Fe(110)/β-YF3-structured YF₃(111) interface; ML-r2SCAN+rVV10 with HSE06 band edges; electron barrier height: 3.83 eV